Estimates for ideal, clean interfaces

Task: estimate the surrogate r2SCAN+rVV10 result for WC(11-20) (P-6m2) on NbSi2(0001) (P6_222).
Answer: work of separation 4.35 J/m²